Estimates, from a fitted model

# ML-estimated formation enthalpy [eV/atom]; ML-estimated room-temperature thermal conductivity [W/m·K]; ML-estimated bulk modulus [gigapascals]; ML-estimated Debye temperature [kelvin]
Pr₂TeS₂ | -2.21 1.9 58 231
HfBr₄ | -1.58 0.9 12 118
Yb₂FePd | -0.41 15 64 177
La0.2Gd0.8H1.9 | -0.70 20 72 342
SmOF (R-3m) | -4.18 5.2 130 396
B₀.₉Ga₀.₁N | -1.21 37 200 1107
KClO₂F₂ | -1.07 0.9 14 206
MgB₄O₇ | -2.84 19 210 1042